Hf4La10O3 (I4/mmm, #139) by ML-r2SCAN -> states at the Fermi level 0.9 per eV per atom
Mn6Y2Ge3Se4S (R-3m, #166) by ML-r2SCAN+rVV10 -> states at the Fermi level 0.21 per eV per atom
CeHo2Ag2Ge6Ru (Pbam, #55) by ML-r2SCAN -> states at the Fermi level 0.44 per eV per atom
Ag3Pt2Sc4 (P-3m1, #164) by ML-r2SCAN -> states at the Fermi level 0.64 per eV per atom
CuCo6Sc12 (P3m1, #156) by ML-r2SCAN -> states at the Fermi level 0.8 per eV per atom
Hf3Si4Ge (I4/mcm, #140) by ML-r2SCAN -> states at the Fermi level 0.31 per eV per atom
ScBa2O4 (I4/mmm, #139) by ML-r2SCAN -> states at the Fermi level 0.56 per eV per atom
Ni2TiPd (P2_1/m, #11) by ML-r2SCAN -> states at the Fermi level 0.46 per eV per atom